Predictions of a model fitted to DFT

Q: What does ML-r²SCAN+rVV10 give for amorphous Ag67Zn28Nb5 oxide (remark: a learned potential made the glass)?
A: The elastic modulus is 64 GPa.

Q: What does ML-DFT-r2SCAN give for the AlP(001)–ScNi2Ga interface?
A: The interface energy E_int is 0.12 J m-2.